Q: What does an ML model of the study of adsorption in HSE06+D4 (starting from r2SCAN+rVV10's structures) give for the (11-20) surface of rhombohedral AlAsSZn (No. 160)?
A: The O* adsorption energy ΔE_ads (hybrid DFT, HSE06+D4) is 0.09 eV.

Q: What does ML-HSE06 with spin–orbit coupling give for the interface of InAs1−xPx (x = 0.375) with GaAs, pseudomorphic on GaAs(001) (remark: this method failed a lab check)?
A: The conduction band offset Ec(second layer) − Ec(first layer) is 0.42 eV.

Task: estimate the ML-r2SCAN meta-GGA result for monoclinic Cu4MgO5 (No. 15).
Answer: K0 140 GPa

Task: estimate the ML-r2SCAN+rVV10 result for P4_2/mnm Ti2N(110) covered by Fm-3m TaN(100) (remark: this method failed a lab check).
Answer: work per unit area to separate the interface into two free surfaces 3.99 J/m2

Task: estimate the ML-r2SCAN+rVV10 result for the (130) surface of orthorhombic Ca2P2Zn (No. 36).
Answer: ionization energy 3.58 eV

Task: estimate the ML-HSE06 with spin–orbit coupling result for the interface of In0.75Al0.25As0.1875P0.8125 with MgS0.625Se0.1875Te0.1875, pseudomorphic on InP(001) (remark: this method failed a lab check).
Answer: conduction band offset Ec(second layer) − Ec(first layer) 0.60 eV

Q: What does ML-r2SCAN with HSE06 band edges give for a Sc-on-Ga antisite defect in orthorhombic GaS24Sc5Zn16 (No. 19) (in the growth that favours it most) (remark: further charges may be stable)?
A: The E_form (EF at midgap) is 0.70 eV.

Task: estimate the ML-HSE06 hybrid DFT result for monoclinic CaHg2Mg2S6 (No. 5).
Answer: high-frequency dielectric constant ε∞ 5.13

Q: What does ML-r2SCAN meta-GGA give for the (031) surface of Th2Co2In (Cmmm)?
A: The work function Φ is 3.42 eV.

Task: estimate the ML model of a dielectric-dependent hybrid with spin–orbit coupling result for the interface of β-AlGaO3 with β-AlxIn1−xGaO3 (x = 0.5), pseudomorphic on β-Al0.25Ga1.75O3(010) (remark: this method failed a lab check).
Answer: conduction band offset Ec(second layer) − Ec(first layer) -1.26 eV

Task: estimate the ML-HSE06 hybrid DFT result for orthorhombic CdO4Y2 (No. 62).
Answer: heat of formation -2.88 eV atom⁻¹

Q: What does ML-r2SCAN with HSE06 band edges give for Be vacancy in CaBeSi2S6 (P1) (remark: further charges may be stable)?
A: The E(-/0) - E_VBM is 1.31 eV.

Task: estimate the ML-r2SCAN+rVV10 result for Sn(100) on ZrSiO4(100) (zircon structure) (remark: this method failed a lab check).
Answer: reversible work per unit area to separate the interface into two free surfaces 0.53 J/m2

Task: estimate the ML-PBEsol with spin–orbit coupling result for Zr3Ga3Al (R-3).
Answer: electron-phonon resistivity at 300 K 64 micro-ohm cm

Task: estimate the ML-r2SCAN meta-GGA result for the (21-32) surface of trigonal C6Ca3P2 (No. 164).
Answer: E_surf 0.85 J/m2

Task: estimate the ML-r2SCAN+rVV10 result for triclinic As8Cd4Ge2SiSn (No. 1).
Answer: heat of formation -0.15 eV atom⁻¹

Q: What does ML-RPBE give for the (110) surface of Ta2MnFe (P4/mmm)?
A: The *CO adsorption energy ΔE from RPBE is -2.11 eV.

Task: estimate the ML-r2SCAN+rVV10 result for a-Ge–Sb–Te–Se (54 at.% Ge, 20 at.% Sb, 14 at.% Te and 12 at.% Se) (remark: a learned potential made the glass).
Answer: elastic modulus (E) 42.1 GPa

Task: estimate the ML-r2SCAN+rVV10 result for a-Zn-Si-O-N (cation ratio Zn:Si = 52:48, N/(N+O) = 0.48) (remark: a learned potential made the glass).
Answer: per-atom formation energy -1.55 eV atom⁻¹

Q: What does ML-r2SCAN+rVV10 give for a-In–Sb–Te–S (17 at.% In, 6 at.% Sb, 70 at.% Te and 7 at.% S) (remark: a learned potential made the glass)?
A: The elastic modulus (E) is 22.4 GPa.

Task: estimate the ML-r2SCAN with HSE06 band edges result for a PtAl2 contact to β-Ga2O3(010) (remark: this method failed a lab check).
Answer: electron Schottky barrier 0.20 eV

Task: estimate the ML-r2SCAN+rVV10 result for amorphous Mg62Si24Al14 oxide (remark: a learned potential made the glass).
Answer: mass density 2.92 g/cc

Task: estimate the ML model of a dielectric-dependent hybrid with spin–orbit coupling result for the interface of KTaO3 with BaHfxTi1−xO3 (x = 0.25), pseudomorphic on GdScO3(001) (remark: this method failed a lab check).
Answer: conduction band offset Ec(second layer) − Ec(first layer) -0.19 eV

Q: What does ML-r2SCAN meta-GGA give for a-HfO2 with a GaSi metal gate (remark: a learned potential made the glass)?
A: The unrelaxed W_sep is 1.52 J/m2.